Estimated by a model fitted to DFT

* monoclinic HfO2, Lu_Hf-Fe_i pair: surrogate HSE06 defect-pair binding energy for Lu_Hf(-1) + Fe_i(+1) → Lu_Hf–Fe_i(0) 0.4 eV
* wurtzite GaN (P63mc), nearest-neighbor pair of Si replacing a Ga atom and P replacing a Ga atom: surrogate HSE06 complex binding energy, P_Ga(+2) + Si_Ga(+1) → P_Ga–Si_Ga(+3) -0.94 eV
* diamond cubic Si, first-neighbour pair formed by Cl at an interstitial site and the Na interstitial: surrogate HSE06 fixed-charge binding energy (q = +2) -0.06 eV